Estimates, from a fitted model

Columns: ML-estimated work function [eV]; ML-estimated bulk modulus [GPa]
ZrSe1.3S0.7: 5.28 37.0
Pt0.75Au0.25: 5.49 253
Zr2Mn3Pt7: 4.64 199
AlSe8V4: 4.90 86
Cu7Ni: 4.70 148
EuCo1.29As2Ni0.5568S0.0232: 3.94 53
InK3N2: 2.67 36.2
Ba0.9Sr0.1B6: 3.33 149
B3Ti2: 3.97 235
Y0.69Sr0.31B6: 3.53 171
Pnma S2SnSr: 4.07 43.6
ZrS0.9O1.1: 4.66 150
BiCsTe2: 4.15 26.2
TlBi0.22Sb0.78Te2: 4.77 35.1
ordered Mg0.5Cd0.5S: 4.90 60
Pm-3m HMg3: 3.59 40.5
C2/m In3Se4: 4.76 43.4
BaAl6: 3.23 57
Al0.05V0.95: 4.42 164